{"formula": "Hf3O3N2", "sg": "Cm", "case": "neutral oxygen vacancy, O-rich", "xc": "ML-r²SCAN+rVV10", "formation energy [eV]": 6.62}
{"formula": "Be(0001) on PbF2(111)", "xc": "ML-r²SCAN+rVV10", "remark": "this method failed a lab check", "work of separation [J/m²]": 0.69}
{"formula": "BeAs2", "sg": "C2/c", "case": "nitrogen-on-arsenic substitution, at the defect's most favorable μ limit", "xc": "ML-r²SCAN with HSE06 band edges", "remark": "further charges may be stable", "formation energy with Fermi level in mid gap [eV]": 2.86}
{"formula": "C18H17F3N2", "sg": "P-1", "case": "(12-1) surface, from the bulk band edges", "xc": "ML-r²SCAN+rVV10", "ionization potential [eV]": 5.63}
{"formula": "EuZn", "sg": "Pm-3m", "xc": "ML-DFT-r2SCAN", "formation energy [eV/atom]": -0.29}
{"formula": "a-Ag38Nb35Sb27", "xc": "ML-r²SCAN with HSE06's shift", "remark": "a learned potential made the glass; this method failed a lab check", "predicted Tauc gap [eV]": 1.82}
{"formula": "β-Al1.25In0.25Ga0.5O3/β-(Al0.375Ga0.625)2O3 heterojunction (substrate: β-In2O3(−201))", "xc": "an ML model of a dielectric-dependent hybrid + spin-orbit coupling", "remark": "this method failed a lab check", "hole barrier from the first layer into the second [eV]": -0.11}
{"formula": "melt-quenched amorphous TeO2-GeO2-Nb2O5-SrO (26.2 mol% GeO2, 9.3 mol% Nb2O5 and 4.4 mol% SrO, balance TeO2)", "xc": "ML-r²SCAN+rVV10", "remark": "a learned potential made the glass", "density [g/cm³]": 5.06}
{"formula": "amorphous Sb69Al24Zn7 oxide", "xc": "ML-r²SCAN+rVV10", "remark": "a learned potential made the glass", "Young's modulus [GPa]": 99}
{"formula": "W3Rh3N", "sg": "P2/m", "xc": "ML-r²SCAN+rVV10", "predicted band gap [eV]": 0.00}
{"formula": "a-W39Fe37Co24", "xc": "ML-DFT-r2SCAN", "remark": "a learned potential made the glass", "density [g/cm³]": 13.46}
{"formula": "Al3Te5", "sg": "Pnnm", "case": "neutral Te vacancy, Te-rich", "xc": "ML-DFT-r2SCAN", "formation energy [eV]": 1.56}